Machine-learning estimates, not calculations

Compound; Theory; Remark; Ideal work of separation (W_sep) [J/m^2]
NbAs2(001) on a Sc5Ge3(10-10) substrate; ML-predicted r2SCAN+rVV10; -; 3.11
Ru(10-10) on a CaWO4(101) substrate; ML-predicted r2SCAN+rVV10; this method failed a lab check: work of separation; 1.02
P-6m2 NbN(10-10) on Pmmn RuB2(001); ML-predicted r2SCAN+rVV10; -; 2.71
P63/mmc InGaO3(11-20) on Pnma SrHfO3(010); ML-predicted r2SCAN+rVV10; -; 2.14